Approximate values from a learned model for known or invented materials.

Ru₃Si/amorphous Al₂O₃ interface by ML-r2SCAN (remark: a learned potential made the glass) → unrelaxed work of separation 1.4 J/m^2
Ta₃Cu/amorphous HfSiO₄ interface by ML-r2SCAN (remark: a learned potential made the glass) → unrelaxed work of separation 1.7 J/m^2
largely disordered Ca₃Al/amorphous SiO₂ interface by ML-r2SCAN (remark: a learned potential made the glass) → unrelaxed work of separation 3.4 J/m^2
crystalline InZrN2 on amorphous Al2O3 with 4.5 O/nm² between them by ML-r2SCAN (remark: a learned potential made the glass) → unrelaxed work of separation 3.4 J/m^2
crystalline MoZrC₂/amorphous HfO₂ interface, with 2 O/nm² at the interface by ML-r2SCAN (remark: a learned potential made the glass) → unrelaxed work of separation 3.4 J/m^2
Al₃Si/amorphous ZrO₂ interface by ML-r2SCAN (remark: a learned potential made the glass) → unrelaxed work of separation 2.3 J/m^2
Rh3Sn on amorphous ZrO2 by ML-r2SCAN (remark: a learned potential made the glass) → unrelaxed work of separation 1.1 J/m^2
largely disordered AlCu/amorphous SiO₂ interface by ML-r2SCAN (remark: a learned potential made the glass) → unrelaxed work of separation 0.8 J/m^2
TiCa/amorphous HfO₂ interface by ML-r2SCAN (remark: a learned potential made the glass) → unrelaxed work of separation 3.2 J/m^2
Sc₃Zr/amorphous Al₂O₃ interface by ML-r2SCAN (remark: a learned potential made the glass) → unrelaxed work of separation 4.4 J/m^2
crystalline MoTa/amorphous Al₂O₃ interface by ML-r2SCAN (remark: a learned potential made the glass) → unrelaxed work of separation 2.7 J/m^2
MgHf/amorphous ZrO₂ interface by ML-r2SCAN (remark: a learned potential made the glass) → unrelaxed work of separation 2.6 J/m^2
Ca₃Pt/amorphous HfSiO₄ interface by ML-r2SCAN (remark: a learned potential made the glass) → unrelaxed work of separation 2.3 J/m^2
crystalline Co/amorphous HfO₂ interface, with 4.5 O/nm² at the interface by ML-r2SCAN (remark: a learned potential made the glass) → unrelaxed work of separation 2.3 J/m^2
MgOs/amorphous ZrO₂ interface by ML-r2SCAN (remark: a learned potential made the glass) → unrelaxed work of separation 2.4 J/m^2
Co₃Ru/amorphous HfSiO₄ interface by ML-r2SCAN (remark: a learned potential made the glass) → unrelaxed work of separation 1.2 J/m^2
NbY/amorphous Al₂O₃ interface by ML-r2SCAN (remark: a learned potential made the glass) → unrelaxed work of separation 3.5 J/m^2
Ir₃Zr/amorphous SiO₂ interface by ML-r2SCAN (remark: a learned potential made the glass) → unrelaxed work of separation 1.4 J/m^2
largely disordered PbRu/amorphous ZrO₂ interface, with 4.5 O/nm² at the interface by ML-r2SCAN (remark: a learned potential made the glass) → unrelaxed work of separation 2.0 J/m^2
Ba₃Ca/amorphous Al₂O₃ interface by ML-r2SCAN (remark: a learned potential made the glass) → unrelaxed work of separation 2.5 J/m^2
Bi₃Ba/amorphous ZrO₂ interface by ML-r2SCAN (remark: a learned potential made the glass) → unrelaxed work of separation 1.3 J/m^2
largely disordered La₃Mo/amorphous ZrO₂ interface by ML-r2SCAN (remark: a learned potential made the glass) → unrelaxed work of separation 4.2 J/m^2
Mg₃Al/amorphous ZrO₂ interface by ML-r2SCAN (remark: a learned potential made the glass) → unrelaxed work of separation 2.0 J/m^2
IrMg/amorphous HfSiO₄ interface by ML-r2SCAN (remark: a learned potential made the glass) → unrelaxed work of separation 1.7 J/m^2